Machine-learning estimates, not calculations

| Crystal | Method | Remark | Work of separation [J/m²] |
|---|---|---|---|
| film of Rh (001) on anti-CdI2-structured Ta2C (0001) | estimated r²SCAN+rVV10 | this method has passed no lab check, and failed one on pairs that react | 6.83 |
| cubic Ir (111) grown on orthorhombic Cu3Ge (100) | estimated r²SCAN+rVV10 | - | 4.17 |
| cubic Ir (111) grown on fcc Th (111) | estimated r²SCAN+rVV10 | - | 4.97 |
| bcc Nb (110) grown on cubic SiC2N4 (110) | estimated r²SCAN+rVV10 | this method failed a lab check: work of separation | 1.18 |